Estimates, from a fitted model

For each compound: ML-estimated band gap [eV]; ML-estimated characteristic Debye temperature [kelvin]
MgCd<sub>2</sub>Zn<sub>0.6</sub>Hg<sub>1.4</sub>Te<sub>5</sub> | 1.2 160
Pd<sub>3</sub>Ba<sub>2</sub>S<sub>2</sub> | 1.8 220
NaMgYO<sub>3</sub> | 6.3 580
Cs<sub>5</sub>Hg<sub>2</sub>PdTlF<sub>14</sub> | 2.6 180
In<sub>2</sub>FeS<sub>3.22</sub>O<sub>0.78</sub> | 1.4 260
Co<sub>5</sub>BaS<sub>5.94</sub>Se<sub>0.06</sub>O<sub>24</sub> | 3.9 440
Li<sub>3</sub>Y<sub>2</sub>Br<sub>9</sub> | 5.2 180
I2TeBr6 (P4/mnc) | 1.7 110